Source of all values: a machine-learned model estimating the named method's output, not calculations or measurements. Some random noise has been added.

Within surrogate r2SCAN, the segregation energy per atom (most stable interface position minus a position inside the semiconductor) for the F interstitial at an interface site in the Nb2Se3/Si(110) stack (remark: an idealized interface) comes to -1.6 eV.
Note on the YGe (CrB type)/Si(001) heterointerface hosting an interstitial Hf atom (remark: an idealized interface): best-site segregation energy (interface minus semiconductor interior) with surrogate r2SCAN is about -1.9 eV.
The surrogate r2SCAN result for the bulk-to-interface segregation energy of substitutional B at the Si(001) face beneath a layer of ErAs (remark: an idealized interface) is -0.5 eV.
Surrogate r2SCAN | an extra Cl atom between lattice sites placed at the NiGe-on-Si(111) interface (remark: an idealized interface) | segregation energy (energy change on moving the dopant from inside the semiconductor to its most stable interface site) | about -2.31 eV
As for the PdSi/Ge(001) heterointerface hosting interstitial Co (remark: an idealized interface), the segregation energy (minimum dopant energy over interface sites minus its energy within the semiconductor) with surrogate r2SCAN comes out at -2.5 eV.
For the ScRh/SiGe(110) heterointerface hosting substitutional Sb on the Si site (remark: an idealized interface), the surrogate r2SCAN interface segregation energy (referenced to the dopant inside the semiconductor, negative if the best interface site attracts it) is -0.80 eV.
